Machine-learning estimates, not calculations

Task: estimate the estimated DFT-HSE06 result for Sn(In)-Be(i) in bixbyite In2O3 (Ia-3, cubic).
Answer: Eb (positive = bound) for neutral defects -0.72 eV

Task: estimate the estimated DFT-HSE06 result for As(Ga)-Co(i) in CuAu-type InGaAs2 (chemically ordered alloy).
Answer: Eb (positive = bound) for (As(Ga)-Co(i))^•• formed from As(Ga)^• + Co(i)^• -0.07 eV

Q: What does surrogate DFT-HSE06 give for Cl(O)-W(Zr) in monoclinic ZrO2 (P2_1/c, monoclinic)?
A: The Eb (positive = bound) for (Cl(O)-W(Zr))′ formed from Cl(O)^× + W(Zr)′ is 0.91 eV.

Q: What does ML-predicted DFT-HSE06 give for As(In)-C(P) in ZB InP?
A: The Eb (positive = bound) for (As(In)-C(P))^× formed from As(In)^• + C(P)′ is 0.58 eV.

Task: estimate the ML-DFT-HSE06 result for Si(Ga)-Y(Ga) in alpha-GaN.
Answer: Eb (positive = bound) for Fermi energy at the conduction band edge 0.14 eV

Q: What does ML-predicted DFT-HSE06 give for As(Ga)-Ga(i) in β-Ga2O3 (C2/m, monoclinic)?
A: The Eb (positive = bound) for (As(Ga)-Ga(i))^• formed from As(Ga)^× + Ga(i)^• is 1.04 eV.

Q: What does ML-predicted DFT-HSE06 give for Sc(Al)-Li(i) in w-AlN?
A: The Eb (positive = bound) for Fermi energy at the conduction band edge is 0.85 eV.

Task: estimate the ML-estimated DFT-HSE06 result for beryllium replacing silicon complexed with vanadium replacing silicon in 4H-SiC.
Answer: Eb (positive = bound) for Fermi energy at mid-gap 0.7 eV

Q: What does ML-DFT-HSE06 give for Cd(Hf)-Y(Hf) in HfO2 (Pca2_1, orthorhombic)?
A: The Eb (positive = bound) for (Cd(Hf)-Y(Hf))′′′ formed from Cd(Hf)′′ + Y(Hf)′ is -0.25 eV.

Q: What does ML-DFT-HSE06 give for W(Mo)-S(i) in 2H-MoS2 (P6_3/mmc, hexagonal)?
A: The Eb (positive = bound) for Fermi energy at mid-gap is 0.21 eV.

Q: What does ML-DFT-HSE06 give for Be(Mg)-Ga(Mg) in MgO (Fm-3m, cubic)?
A: The Eb (positive = bound) for (Be(Mg)-Ga(Mg))′ formed from Be(Mg)^× + Ga(Mg)′ is 0.85 eV.

Q: What does ML-predicted DFT-HSE06 give for F(O)-Mg(Sn) in tetragonal SnO?
A: The Eb (positive = bound) for (F(O)-Mg(Sn))^• formed from F(O)^• + Mg(Sn)^× is 0.22 eV.

Q: What does ML-DFT-HSE06 give for Mo(Al)-Sr(Al) in α-Al2O3 (R-3c, rhombohedral)?
A: The Eb (positive = bound) for (Mo(Al)-Sr(Al))′′′ formed from Mo(Al)′′ + Sr(Al)′ is -0.45 eV.

Q: What does surrogate DFT-HSE06 give for C(O)-La(Si) in ZrSiO4 (I4_1/amd, tetragonal)?
A: The Eb (positive = bound) for neutral defects is 3.37 eV.

Q: What does ML-predicted DFT-HSE06 give for V(Zr)-O(i) in HfZrO4 (Pc, monoclinic) (chemically ordered alloy)?
A: The Eb (positive = bound) for (V(Zr)-O(i))^•• formed from V(Zr)^× + O(i)^•• is 2.4 eV.

Q: What does ML-DFT-HSE06 give for Ga(O)-Hf(Si) in α-quartz SiO2 (P3_221, trigonal)?
A: The Eb (positive = bound) for (Ga(O)-Hf(Si))^•••• formed from Ga(O)^••• + Hf(Si)^× + h⁺ is 2.56 eV.

Task: estimate the surrogate DFT-HSE06 result for Li(Zn)-Zn(i) in B4 ZnO.
Answer: Eb (positive = bound) for neutral defects 4.71 eV

Task: estimate the ML-estimated DFT-HSE06 result for Li on Cd's site next to N on Te's site in zinc-blende CdTe (F-43m).
Answer: Eb (positive = bound) for (Li(Cd)-N(Te))′′ formed from Li(Cd)′ + N(Te)′ -0.16 eV

Task: estimate the surrogate DFT-HSE06 result for Re(Ga)-V(Sb) in zinc-blende GaSb (F-43m, cubic).
Answer: Eb (positive = bound) for (Re(Ga)-V(Sb))′ formed from Re(Ga)^× + V(Sb)′ 0.98 eV

Q: What does ML-estimated DFT-HSE06 give for Li(B)-Zr(B) in h-BN?
A: The Eb (positive = bound) for (Li(B)-Zr(B))^• formed from Li(B)^× + Zr(B)^• is 1.92 eV.

Task: estimate the estimated DFT-HSE06 result for Sb on Si's site next to Se on Si's site in zinc-blende SiGe (F-43m) (an ordered alloy).
Answer: Eb (positive = bound) for (Sb(Si)-Se(Si))^•• formed from Sb(Si)^• + Se(Si)^• -0.21 eV

Q: What does estimated DFT-HSE06 give for B on Ga's site next to interstitial F in InGaZnO4 (P2/m) (an ordered alloy)?
A: The Eb (positive = bound) for Fermi energy at the conduction band edge is 0.26 eV.

Task: estimate the ML-predicted DFT-HSE06 result for Ge(Sr)-Y(Sr) in antiferrodistortive SrTiO3.
Answer: Eb (positive = bound) for Fermi energy at the conduction band edge 0.02 eV

Q: What does estimated DFT-HSE06 give for Zn(Ge)-Cr(i) in α-Ge?
A: The Eb (positive = bound) for neutral defects is 2.3 eV.

Task: estimate the estimated DFT-HSE06 result for N(F)-W(Ca) in alpha-CaF2.
Answer: Eb (positive = bound) for neutral defects 7.07 eV

Q: What does ML-DFT-HSE06 give for As(P)-Se(P) in zinc-blende GaP (F-43m, cubic)?
A: The Eb (positive = bound) for Fermi energy at mid-gap is -0.04 eV.

Q: What does ML-estimated DFT-HSE06 give for Cu(Ga)-Mg(Ga) in zinc-blende GaAs?
A: The Eb (positive = bound) for (Cu(Ga)-Mg(Ga))^× formed from Cu(Ga)^× + Mg(Ga)′ + h⁺ is 0.16 eV.

Q: What does ML-DFT-HSE06 give for Ti(Zn)-N(i) in zinc-blende ZnS (F-43m, cubic)?
A: The Eb (positive = bound) for (Ti(Zn)-N(i))^•• formed from Ti(Zn)^•• + N(i)^× is 0.52 eV.

Task: estimate the surrogate DFT-HSE06 result for Al(Sc)-La(Sc) in cubic Sc2O3 (Ia-3, cubic).
Answer: Eb (positive = bound) for (Al(Sc)-La(Sc))^× formed from Al(Sc)^× + La(Sc)^× 0.39 eV

Q: What does ML-predicted DFT-HSE06 give for Ca on La's site next to Zn on Al's site in rhombohedral LaAlO3 (R-3c)?
A: The Eb (positive = bound) for (Ca(La)-Zn(Al))′′ formed from Ca(La)′ + Zn(Al)′ is -0.12 eV.

Task: estimate the ML-DFT-HSE06 result for Ba(W)-Br(Se) in 2H-WSe2.
Answer: Eb (positive = bound) for (Ba(W)-Br(Se))^• formed from Ba(W)^× + Br(Se)^• 0.7 eV

Q: What does estimated DFT-HSE06 give for In(C)-Sn(C) in cubic diamond (C)?
A: The Eb (positive = bound) for (In(C)-Sn(C))^× formed from In(C)^× + Sn(C)^× is -0.02 eV.